Estimates from a network trained on simulations for materials that may not exist (not simulated directly):

With ML-r2SCAN+rVV10, we obtain for Ag2 S1 Se1 Sr1 (space group No. 121) a DOS effective mass m*_DOS (holes) of 1.50 m0.

With ML-DFT (r2SCAN), we obtain for F6 Fr2 Zn1 (space group No. 225) a DOS effective mass m*_DOS (holes) of 19.7 m0.

With ML-r2SCAN+rVV10, we obtain for Ag3YAc2Se6 (space group C2/m) a DOS effective mass m*_DOS (holes) of 0.91 m0.

Calculations on F5 Mn2 Na1 (space group No. 160) with ML-r2SCAN+U yield a DOS effective mass m*_DOS (holes) of 15.1 m0.

Calculations on F1 N1 Sr2 (space group No. 141) with ML-DFT (r2SCAN) yield a DOS effective mass m*_DOS (holes) of 6.2 m0.

With ML-r2SCAN+rVV10, we obtain for C₁₄H₁₄Cu₂Cl₂N₄ (space group No. 2) a DOS effective mass m*_DOS (holes) of 14.2 m0.

With ML-DFT (r2SCAN), we obtain for Br3 O9 Tl1 (space group No. 14) a DOS effective mass m*_DOS (holes) of 9.7 m0.

With ML-DFT (r2SCAN), we obtain for Ir1 Nb1 O6 Sc1 (space group No. 102) a DOS effective mass m*_DOS (holes) of 5.4 m0.